Surrogate-model predictions

{"formula": "rutile SnO2", "case": "1NN complex of the C-on-O substitution with a single Cl atom replacing O", "xc": "ML-estimated HSE06", "defect-pair binding energy for C_O(+4) + Cl_O(+1) → C_O–Cl_O(+5) [eV]": -0.86}
{"formula": "silicon", "case": "Au on Si's site next to interstitial Ni", "xc": "ML-estimated HSE06", "binding energy evaluated at mid-gap [eV]": 0.64}
{"formula": "SiGe, ordered as zinc blende (the real alloy is random)", "case": "Ag_Si substitution next to an extra, interstitial Cr atom", "xc": "estimated HSE06", "neutral complex dissociation energy [eV]": 1.65}
{"formula": "SnO", "sg": "P4/nmm", "case": "Mo_int carrying total charge +4, tetragonal", "xc": "estimated r2SCAN", "migration barrier [eV]": 1.2}
{"formula": "BN", "sg": "F-43m", "case": "Lu_B-Si_B pair", "xc": "surrogate HSE06", "remark": "shallow levels aren't counted", "energy of the +1/-1 transition above the valence band top [eV]": 5.24}
{"formula": "4H-SiC", "case": "O_C-Cl_i pair", "xc": "ML-predicted HSE06", "remark": "shallow levels aren't counted", "thermodynamic +3/+1 level above the valence band [eV]": 0.4}
{"formula": "wurtzite GaN", "sg": "P63mc", "case": "Sn_Ga-N_i complex", "xc": "estimated HSE06", "binding energy (positive if they attract) (Sn_Ga(+1) + N_i(-1) → Sn_Ga–N_i(0)) [eV]": 0.68}
{"formula": "theta-Al2O3", "sg": "C2/m", "case": "complex of La at a site normally held by Al and the Te-on-O substitution at nearest-neighbour separation", "xc": "ML-estimated HSE06", "remark": "shallow levels aren't counted", "transition level above valence band (+3/+2) [eV]": 0.72}
{"formula": "zinc-blende GaAs", "sg": "F-43m", "case": "complex of I occupying one As site and N on the As sublattice at nearest-neighbour separation", "xc": "ML-estimated HSE06", "fixed-charge binding energy for I_As(+2) + N_As(0) → I_As–N_As(+2) [eV]": 0.12}
{"formula": "zinc-blende ZnSe", "case": "O on Se's site next to a vacancy of Se", "xc": "ML-predicted HSE06", "neutral-state association energy [eV]": 0.33}
{"formula": "HfO2", "sg": "P21/c", "case": "Ru atom at an interstitial site carrying total charge 0, monoclinic", "xc": "ML-estimated r2SCAN", "migration energy [eV]": 2.64}
{"formula": "β-Si3N4", "case": "first-neighbour pair formed by one Sb atom in place of a host Si atom and a vacant N site", "xc": "ML-estimated HSE06", "remark": "shallow levels aren't counted", "transition level above valence band (-2/-3) [eV]": 5.27}
{"formula": "TiO2", "case": "Be_Ti–V_Ti pair in the -6 charge state, anatase", "xc": "surrogate HSE06", "kinetic barrier to long-range diffusion [eV]": 1.95}
{"formula": "zinc-blende InP", "case": "Zr_In-Zr_In complex", "xc": "ML-HSE06", "E_B (neutral) [eV]": -0.29}
{"formula": "bulk 2H-MoS2", "case": "K on Mo's site next to Sc on Mo's site", "xc": "ML-HSE06", "remark": "shallow levels aren't counted", "transition level above valence band (+1/0) [eV]": 0.06}
{"formula": "β-Ga2O3", "case": "Cd_Ga substitutional defect paired with an interstitial Cu atom at nearest-neighbour distance", "xc": "ML-HSE06", "remark": "shallow levels aren't counted", "transition level above valence band (+1/0) [eV]": 2.32}